Calculated results with some random noise added

sapphire (Al2O3), missing Al atom next to a Mg-for-Al substitution
functional: approximate HSE
remark: Mg_Al–v_Al(0) can rearrange into a lower defect; Mg_Al–v_Al can rearrange into a lower defect
(1−/0) defect level below the bottom of the conduction band: 6.86 eV

alpha-quartz SiO2, Li in an interstitial position next to a Mg-for-Si substitution
functional: approximate HSE
remark: the host may rearrange around Mg_Si(0)
binding energy for Mg_Si× + Li_i• -> (Mg_Si-Li_i)• (positive if bound): 1.15 eV